Calculated results with some random noise added

{"compound": "wurtzite GaN", "space_group": "P63mc", "system": "Ca on Ga's site next to P on N's site", "method": "approximate HSE06", "remark": "Ca_Ga–P_N can rearrange into a lower defect", "E_CBM - E(0/1-) [eV]": 2.16}